Surrogate-model predictions

- film of Ti2AlC(0001) on CoAl2O4(111): ML-estimated r²SCAN+rVV10 (remark: this method failed a lab check: work of separation) work of separation 2.55 J/m2
- film of TaRu(101) on BaMoO4(101): ML-estimated r²SCAN+rVV10 (remark: this method failed a lab check: work of separation) work of separation 1.14 J/m2